Machine-learning estimates for possibly hypothetical materials (not calculations)

Task: estimate the ML-r2SCAN+rVV10 result for AlAuCuInSe4 (P21, #4).
Answer: zero point energy 28.3 meV/atom